Surrogate-model predictions

When the Ni3Sn4(001)/LiGa(100) interface is calculated with ML-predicted r2SCAN+rVV10, the ideal work of separation (W_sep) is 1.6 J/m2. We ran ML-predicted r2SCAN+rVV10 on the lanthanum bismuthide (100)/potassium fluoride (100) interface (remark: this method failed a lab check: work of separation) and found that its ideal work of separation (W_sep) is 0.4 J/m2. When the vanadium aluminum carbide (0001)/TmAu(111) interface is calculated with ML-predicted r2SCAN+rVV10, the ideal work of separation (W_sep) is 3.3 J/m2. We ran ML-predicted r2SCAN+rVV10 on Pnma LaLuO3(001) on Pnma BaI2(101) and found that its ideal work of separation (W_sep) is 0.6 J/m2. We ran ML-predicted r2SCAN+rVV10 on the AlB2-type yttrium disilicide (10-10)/tellurium dioxide (100) interface (remark: this method failed a lab check: work of separation) and found that its ideal work of separation (W_sep) is 0.6 J/m2. When the platinum diselenide (0001)/Sr2ZnN2(001) interface is calculated with ML-predicted r2SCAN+rVV10 (remark: this method failed a lab check: work of separation), the ideal work of separation (W_sep) is 0.7 J/m2. When the Co2Al9(101)/trimolybdenum silicide (111) interface is calculated with ML-predicted r2SCAN+rVV10, the ideal work of separation (W_sep) is 4.3 J/m2. When Pm-3m ScAl3(100) on Fm-3m MgO(100) is calculated with ML-predicted r2SCAN+rVV10 (remark: this method failed a lab check: work of separation), the ideal work of separation (W_sep) is 1 J/m2. We ran ML-predicted r2SCAN+rVV10 on the strontium stannate (010)/neodymium nitride (100) interface and found that its ideal work of separation (W_sep) is 2.1 J/m2. We ran ML-predicted r2SCAN+rVV10 on P63/mmc Zr(10-11) on Pnma YCuS2(100) (remark: this method failed a lab check: work of separation) and found that its ideal work of separation (W_sep) is 1.9 J/m2. When the FeNi3(111)/YCo5(0001) interface is calculated with ML-predicted r2SCAN+rVV10, the ideal work of separation (W_sep) is 4.4 J/m2. When the CaAg(010)/AuSn4(010) interface is calculated with ML-predicted r2SCAN+rVV10, the ideal work of separation (W_sep) is 1.4 J/m2. We ran ML-predicted r2SCAN+rVV10 on the Hf2Te(001)/cubic lead titanate (110) interface (remark: this method failed a lab check: work of separation) and found that its ideal work of separation (W_sep) is 1.2 J/m2. We ran ML-predicted r2SCAN+rVV10 on the MgPdF6(01-12)/aluminum nitride (11-20) interface and found that its ideal work of separation (W_sep) is 2.2 J/m2. We ran ML-predicted r2SCAN+rVV10 on the magnesium antimonide (0001)/gallium arsenide (110) interface and found that its ideal work of separation (W_sep) is 0.8 J/m2. We ran ML-predicted r2SCAN+rVV10 on the LuPd(110)/yttrium hexaboride (110) interface and found that its ideal work of separation (W_sep) is 2.9 J/m2.